Task: estimate the ML-r2SCAN+rVV10 result for hexagonal BaIrAs (#187).
Answer: shear modulus G 31.8 GPa

Task: estimate the ML-r2SCAN result for triclinic RbGa(GeO<sub>3</sub>)<sub>2</sub> (#2).
Answer: shear modulus G 32.3 GPa